Task: estimate the ML-r²SCAN result for tetragonal Al3TlY4 [P4/mmm].
Answer: elastic constant (C13) 57 GPa

Task: estimate the ML-r2SCAN+U result for orthorhombic RhNiCaO4 [Imma].
Answer: elastic constant (C13) 124 GPa